Values estimated by a neural network for materials that may not exist

FrRbNaAs (space group P-3m1) by ML-r2SCAN + spin-orbit coupling -> valence spin splitting 0.00 meV
Ac3Fe4P2O16 (space group I-4) by ML-r2SCAN -> density 6.01 g/cm³